crystal  space group  case  functional  remark  result
Sr₂GaRuO₆  #225  -  ML-r2SCAN  -  bulk modulus 181 GPa
MgW₃O₈ (111) surface  #221  -  ML-r2SCAN  -  work function 4.72 eV
amorphous Si₀.₄₈Al₀.₄₆B₀.₀₆O₁.₇₄  -  -  ML-r2SCAN+rVV10  a learned potential made the glass  density 2.51 g/cm³
ordered Al₀.₅Ga₀.₅P (112) surface  #115  -  ML-r2SCAN  -  ionization potential 5.77 eV
Ba₂Sr₄C₉  #12  potassium replacing barium  ML-r2SCAN with HSE06 band edges  further charges may be stable  transition level above valence band (0/-1) 0.18 eV
Bi₂Al₄O₉  #55  chromium replacing bismuth  ML-HSE06  further charges may be stable  transition level above valence band (0/-1) 2.95 eV
FeSi₂ (201) [Cmce] covered by LaSn₃ (110) [Pm3̄m]  -  -  ML-r2SCAN+rVV10 with HSE06 band edges  this method failed a lab check  electron barrier 1.08 eV
amorphous Fe50Ba37Zr13 oxide  -  -  ML-r2SCAN+rVV10  a learned potential made the glass  formation energy -2.74 eV/atom
Gd₄MnOS₆  #186  -  ML-r2SCAN and HSE06  -  static permittivity 21.0
amorphous S₆₆Si₃₄  -  -  ML-r2SCAN+rVV10  a learned potential made the glass  density 2.05 g/cm³
Ta₃TiNb₅Pt₃  #139  -  ML-r2SCAN  -  bulk modulus 214 GPa
NbRh on BAs(001)  -  -  ML-r2SCAN  -  interface energy 0.76 J/m²
Na₂AlSe₃  #9  -  ML-r2SCAN+rVV10  -  predicted band gap 1.65 eV
amorphous As₃₈Ge₁₃Se₄₉  -  -  ML-HSE06  a learned potential made the glass  predicted gap without tail states 2.10 eV
Ba₂LaZr₃AsO₈  #51  -  ML-r2SCANh  -  predicted band gap 1.70 eV
a-Hf₀.₇In₀.₃O₁.₁₃N₀.₄₈ on GaN  -  -  ML-r2SCAN with hybrid band edges  a learned potential made the glass; this method failed a lab check  electron barrier 0.13 eV
a-Al₂O₃ covered by BaY  -  -  ML-r2SCAN  a learned potential made the glass; this method failed a lab check  effective work function 3.25 eV
V2CoNi  P4/mmm  -  ML-r2SCAN, quasi-harmonic to first order  -  mean linear thermal expansion at 300 K by r2SCAN 9.1 10⁻⁶/K
Rb₂MgTe₂  #115  -  ML-r2SCAN+rVV10  -  static permittivity 7.4
Pm-3m SrMnO3(100) on P21/c Ba2TiO4(001)  -  -  ML-r2SCAN+rVV10 with HSE06 band edges  -  valence offset (film less substrate) -0.17 eV
La₃PrSi₃IrO₁₄  #147  calcium replacing lanthanum, under the most favorable growth conditions for the defect  ML-r2SCAN with HSE06 band edges  further charges may be stable  formation energy with Fermi level in mid gap 0.36 eV
Sc₃CuPdF₁₅  #148  fluorine vacancy  ML-DD-RSH-CAM  further charges may be stable  transition level above valence band (0/-1) 6.68 eV
C₅H₆N₄ (001) surface  #2  -  ML-r2SCAN  -  surface energy 0.10 J/m²
Al₁₂InNi₇ (112̄0) surface  #161  -  ML-r2SCAN  -  work function 4.36 eV
Ti₄CoNi₃  #1  -  ML-r2SCAN  -  predicted band gap 0.00 eV
Ag2AuGaF6  C2/m  (001) surface  ML-r2SCAN  -  surface energy 0.38 J/m²
Ag (111) on top of LiNbO₃ (112̄0)  -  -  ML-r2SCAN+rVV10  this method failed a lab check  work of separation 0.61 J/m²
Mo₂Rh₂PbO₉  #2  -  ML-r2SCAN  -  static permittivity 24.0
Cu₂SiS₃ (010) [Cc]/Sr₂ZnN₂ (001) [I4/mmm] heterointerface  -  -  ML-r2SCAN+rVV10 with HSE06 band edges  -  valence offset (film less substrate) -1.23 eV
CaZn₂As₂ (101̄1) [P3̄m1]/CsS (101) [Immm] heterointerface  -  -  ML-r2SCAN+rVV10 with HSE06 band edges  -  valence offset (film less substrate) 1.86 eV
Y₁₂Bi₄Se₃S₂₁  #143  -  ML-r2SCAN  -  hole mass 1.35 m_e
amorphous Si₀.₅₁Al₀.₄₄La₀.₀₅OxNy (N/(N+O) = 0.37)  -  -  ML-HSE06  a learned potential made the glass  predicted gap with tail states 4.32 eV